Approximate values from a learned model for known or invented materials

Cs2MnSb2 (space group Ibam) was studied in ML-r2SCAN, where its size of the spin polarisation at Fermi level equals 96.2 %. Within ML-r²SCAN+rVV10, Sr8V22Cu27Si9 (strontium vanadium copper silicide) (space group I4/mmm, tetragonal) is found to have a size of the spin polarisation at Fermi level of 0.6 %. Within ML-r2SCAN, the Tc-Cu compound Tc5Cu4 (space group I4/mmm, tetragonal) is found to have a size of the spin polarisation at Fermi level of 1.2 %. Within ML-r2SCAN, Cr3InGaGe (space group Pm-3n) is found to have a size of the spin polarisation at Fermi level of 0.7 %.